Predictions of a model fitted to DFT for real and hypothetical materials:

ML-r2SCAN+rVV10 run on glassy 87.6HfO2-12.4Nb2O5 (mol%) (remark: a learned potential made the glass) finished: formation energy = -3.53 eV atom⁻¹
ML-r2SCAN+rVV10 run on amorphous Ge18Si3Se79 (remark: a learned potential made the glass) finished: formation energy = -0.12 eV atom⁻¹
ML-r2SCAN+rVV10 run on glassy As18Ge9Sb3Se70 (remark: a learned potential made the glass) finished: formation energy = -0.07 eV atom⁻¹
ML-r2SCAN+rVV10 run on amorphous Fe42Si36Zr16B6 oxide (remark: a learned potential made the glass) finished: formation energy = -2.76 eV atom⁻¹
ML-r2SCAN+rVV10 run on amorphous Sb27As21Te52 (remark: a learned potential made the glass) finished: formation energy = 0.06 eV atom⁻¹
ML-r2SCAN+rVV10 run on amorphous Ga35Ge11Se23Te31 (remark: a learned potential made the glass) finished: formation energy = -0.33 eV atom⁻¹
ML-r2SCAN+rVV10 run on glassy Ge41Se37Te22 (remark: a learned potential made the glass) finished: formation energy = -0.08 eV atom⁻¹
ML-r2SCAN run on melt-quenched amorphous Co63B37 (remark: a learned potential made the glass) finished: formation energy = -0.04 eV atom⁻¹
ML-r2SCAN+rVV10 run on amorphous Al66Sr34 oxide (remark: a learned potential made the glass) finished: formation energy = -3.26 eV atom⁻¹
ML-r2SCAN+rVV10 run on amorphous Si90Zr10 oxynitride with 84% N (remark: a learned potential made the glass) finished: formation energy = -1.39 eV atom⁻¹
ML-r2SCAN+rVV10 run on glassy Si0.84Al0.16O0.98N0.627 (remark: a learned potential made the glass) finished: formation energy = -2.15 eV atom⁻¹
ML-r2SCAN run on melt-quenched amorphous Fe60B28Ta12 (remark: a learned potential made the glass) finished: formation energy = -0.03 eV atom⁻¹
ML-r2SCAN+rVV10 run on glassy 31.6La2O3-55.3ZrO2-13.2SiO2 (mol%) (remark: a learned potential made the glass) finished: formation energy = -3.67 eV atom⁻¹
ML-r2SCAN+rVV10 run on glassy In38Si62 (remark: a learned potential made the glass) finished: formation energy = 0.11 eV atom⁻¹
ML-r2SCAN+rVV10 run on amorphous Bi12Se88 (remark: a learned potential made the glass) finished: formation energy = 0.02 eV atom⁻¹
ML-r2SCAN+rVV10 run on glassy 79.5ZnO-13.9Ga2O3-6.6In2O3 (mol%) (remark: a learned potential made the glass) finished: formation energy = -1.69 eV atom⁻¹